Estimates only: a machine-learned model predicted what each named method would give, and no value below is a calculation or measurement. Some random noise has been added.

With the ML-estimated r2SCAN functional, the segregation energy (dopant energy at the best interface site minus that inside the semiconductor) for one Sn atom in place of a host Si atom in the interfacial region of amorphous Ga2O3/Si(001) (remark: an idealized interface; a learned potential made the glass) works out to about 0.0 eV.
What does ML-estimated r2SCAN give for the best-site segregation energy (interface minus semiconductor interior) of C on a host lattice site at the interface of Si(001) with an overlayer of CoAl (CsCl type) (remark: an idealized interface)? -0.17 eV.
The short answer is that the ML-estimated r2SCAN interface segregation energy (referenced to the dopant inside the semiconductor, negative if the best interface site attracts it) for C at a site normally held by Ge at the boundary between Ge(110) and a film of La (remark: an idealized interface) is -1.0 eV.
ML-estimated r2SCAN predicts the bulk-to-interface segregation energy for S on a host lattice site located at the Ge(111)/Zr5Ge3 (Mn5Si3 type) boundary (remark: an idealized interface) to be about -3.27 eV.
In ML-estimated r2SCAN, the segregation energy associated with the Zr_i defect located at the Si(001)/amorphous Al2O3 boundary (remark: an idealized interface; a learned potential made the glass) is -2.2 eV.
The ML-estimated r2SCAN interface segregation energy for the In-on-Ge substitution located at the Ge(001)/La boundary (remark: an idealized interface) is -1.18 eV.
Based on ML-estimated r2SCAN, the interfacial segregation energy for the C-on-Si substitution in the interfacial region of YTe (relaxed from COD 9008769)/Si(111) (remark: an idealized interface) is estimated at about -0.6 eV.
If you need the best-site segregation energy for substitutional Sn on the Si site at the Si(001) face beneath a layer of Nb4N5 (relaxed from COD 1539323) (remark: an idealized interface), ML-estimated r2SCAN gives -0.2 eV.
ML-estimated r2SCAN puts the segregation energy per atom (most stable interface position minus a position inside the semiconductor) for the HfGe/Si(111) interface with Al occupying one Si site (remark: an idealized interface) at -1.19 eV.
We report the ML-estimated r2SCAN dopant segregation energy (positive if the dopant prefers the semiconductor interior to every interface site) for the Na_i defect sitting between the RhTe2 film and the Ge(110) surface (remark: an idealized interface) as about -1.0 eV.
Here the interface segregation energy for interstitial W at the Ru2Si (Co2Si type)/Ge(111) interface (remark: an idealized interface) is given by ML-estimated r2SCAN as about -4.1 eV.
If ML-estimated r2SCAN is used for a single O interstitial at the interface of amorphous In0.8Nb0.2O1.7 on Si(001) (remark: an idealized interface; a learned potential made the glass), the resulting segregation energy (negative when the best interface site is more stable than a site inside the semiconductor) is about -2.0 eV.
The energy of segregation (dopant at the optimal interface site minus dopant in the semiconductor) obtained with ML-estimated r2SCAN for the Cu2As (relaxed from COD 1527863)/Si(001) interface with a single N interstitial (remark: an idealized interface) is about -0.13 eV.
In the ML-estimated r2SCAN description of substitutional S at the Si(001) face beneath a layer of Er (hcp) (remark: an idealized interface), the interface segregation energy (referenced to the dopant inside the semiconductor, negative if the best interface site attracts it) is -3.8 eV.
Note on a single Mg atom replacing Si at the plane of contact between Ni3Sb (relaxed from COD 1537947) and Si(111) (remark: an idealized interface): best-site segregation energy (interface minus semiconductor interior) with ML-estimated r2SCAN is -3.11 eV.
For a single In atom replacing Ge at the interface of CaSi (CrB type) on Ge(110) (remark: an idealized interface), the ML-estimated r2SCAN segregation energy is -0.3 eV.
Based on ML-estimated r2SCAN, the energy of segregation (dopant at the optimal interface site minus dopant in the semiconductor) for LaIr2 on Si(110) with substitutional As on the Si site at the interface (remark: an idealized interface) is estimated at -0.6 eV.
The value we adopt for the ML-estimated r2SCAN dopant segregation energy (best interface site relative to the semiconductor interior, negative if the interface is preferred) of one As atom in place of a host Si atom located at the Si(110)/NiGe boundary (remark: an idealized interface) is -0.62 eV.
